Machine-learning estimates, not calculations

Calculations on Pb$_{2}$ZrTiO$_{6}$(110) [perovskite (100)] on top of Cu$_{2}$ZnSnSe$_{4}$(100) with ML-predicted r2SCAN+rVV10 yield a work of separation of 0.45 J/m². Calculations on RhTe(10$\bar{1}$0) on top of ScSe(100) with ML-predicted r2SCAN+rVV10 yield a work of separation of 1.13 J/m².